Surrogate-model predictions

SnO2 [P42/mnm], Ti migration by the interstitial mechanism, rutile, charge +2
functional: ML-predicted r2SCAN meta-GGA
migration barrier: 1.4 eV

ZnO [P63mc], Co migration by the interstitial mechanism, wurtzite, charge +3
functional: ML-estimated r2SCAN meta-GGA
migration barrier: 1.31 eV

tin monoxide (SnO) [P4/nmm, no. 129], migration of the W interstitial, tetragonal, q = +2
functional: ML-estimated HSE06 hybrid DFT
migration barrier: 1.12 eV

aluminum arsenide (AlAs), As-vacancy-assisted migration of As-site P, q = +1
functional: ML-HSE06 hybrid DFT
migration barrier: 2.52 eV